These calculated values have been blurred a little, so none is exact

Crystal  Symmetry  Case  Functional  Remark  Result
wurtzite AlN  P63mc  C_N substitutional defect and the Al vacancy on neighbouring sites  approximate HSE06  C_N–v_Al(+3) can rearrange into a lower defect; C_N–v_Al(+3) may not be converged; C_N–v_Al can rearrange into a lower defect; v_Al can rearrange into a lower defect  fixed-charge binding energy for C_N(+1) + v_Al(+1) + h⁺ → C_N–v_Al(+3) 6.58 eV
4H-SiC  -  Cl_C-V_C pair  approximate HSE06  Cl_C–v_C(+5) may not be converged  binding energy when E_F lies at the valence band's top -1.79 eV